A fitted model's guesses (not first-principles results):

Calculations on Ca7Mg(O2)8 (P1) with ML-r²SCAN yield a G of 47 GPa.
With ML-r²SCAN, we obtain for InSbTe (P21/m) a ΔEf of -0.3 eV per atom.
Calculations on the (010) surface of Y4PtSe3 (Cmmm) with ML-r²SCAN yield a work function Φ of 2.9 eV.
Calculations on MnNb4Te8 (P63/mmc) with ML-PBEsol yield a predicted Eg of 0.0 eV.
Calculations on Mg2Sn2AsP3 (C2) with ML-r²SCAN yield a static relative permittivity of 11.
Calculations on a pair of Ba_Ti and Ti_Ba antisite defects in Ba2Mg2TiW3O12 (I4/mmm) (charge: 0) with ML-r²SCAN yield a formation energy of a pair of neighbouring anti-site defects of 6.1 eV.
With ML-r²SCAN+D3, we obtain for amorphous Ge29La19Se43Te9 (remark: a learned potential made the glass) a predicted bandgap energy with band tails omitted of 1.8 eV.
Calculations on a Tb-on-In substitution in In2TeO6 (P321) (growth conditions most conducive to defect formation) with ML-r²SCAN with HSE06 band edges (remark: further charges may be stable) yield an E_form (EF at midgap) of 0.4 eV.